Surrogate-model predictions

crystal & symmetry & case & functional & result \\
\hline
wurtzite GaN & P63mc & nearest-neighbour pair of an interstitial F atom and Ta at a site normally held by Ga & ML-predicted HSE06 & reaction energy gain for Ta_Ga(+2) + F_i(-1) → Ta_Ga–F_i(+1) 1.32 eV \\
monoclinic HfO2 & P21/c & interstitial N next to interstitial N & surrogate HSE06 & fixed-charge binding energy (q = 0) 1.87 eV \\
zinc-blende GaP & - & Fe on Ga's site next to Sn on Ga's site & estimated HSE06 & reaction energy gain for Fe_Ga(-1) + Sn_Ga(+1) → Fe_Ga–Sn_Ga(0) 0.4 eV \\
Hf0.5Zr0.5O2 in hafnia's polar orthorhombic form, with Hf and Zr in alternate (001) planes & - & boron replacing a zirconium atom beside aluminum replacing a hafnium atom & ML-predicted HSE06 & binding energy in the neutral charge state 1.16 eV \\
periclase (MgO) & - & substitutional Be on the Mg site with Sc substituting for Mg as its nearest neighbour & ML-HSE06 & energy released by the reaction Be_Mg(-1) + Sc_Mg(0) → Be_Mg–Sc_Mg(-1) 0.75 eV \\
monoclinic Ga2O3 & - & complex of a N_O substitution and Nb on the Ga site & ML-HSE06 & energy released by the reaction N_O(+1) + Nb_Ga(+2) → N_O–Nb_Ga(+3) -0.72 eV \\
3C-SiC & - & B on Si's site next to Pd on Si's site & ML-estimated HSE06 & association energy for B_Si(0) + Pd_Si(0) → B_Si–Pd_Si(0) 0.65 eV \\
zinc-blende InP & F-43m & Nb_In-Ta_In complex & ML-predicted HSE06 & binding energy of the neutral pair 0.27 eV \\
alpha-quartz SiO2 & P3221 & Ga on Si's site next to Sn on Si's site & ML-estimated HSE06 & fixed-charge binding energy for Ga_Si(+1) + Sn_Si(0) → Ga_Si–Sn_Si(+1) 0.17 eV \\
ZB GaAs & - & Mo_Ga-Ni_i complex & ML-predicted HSE06 & binding energy (positive if they attract) (Fermi level at the conduction band's bottom) 0.38 eV \\
BN & F-43m & nearest-neighbour configuration of the B vacancy and the Na_i defect & ML-estimated HSE06 & binding energy of the complex formed via v_B(0) + Na_i(+1) → v_B–Na_i(+1) 1.7 eV \\
diamond cubic Si & Fd-3m & Al_Si substitutional defect paired with the K_i defect at nearest-neighbour distance & ML-predicted HSE06 & neutral complex dissociation energy 1.73 eV \\